Neural-network predictions for known or invented materials (not simulated directly).

the (111) ruthenia surface (Fd-3m, No. 227) was studied in ML-DFT-r2SCAN, where its work function equals 5.6 eV. The (101) surface of TaW2Si (P4/nmm) was studied in ML-RPBE, where its work function equals 4.4 eV. Within ML-DFT-r2SCAN, the (010) Sc2LaN3 surface (Immm, No. 71) is found to have a work function of 2.8 eV. the (210) Fe2Co3CuRh4 surface (P4/m, No. 83) was studied in ML-DFT-r2SCAN, where its work function equals 4.6 eV.